# ML estimates

compound	symmetry	functional	net magnetization [μB/atom]
Rb2AgSrCl5	Cmc21	ML-r2SCAN	0.000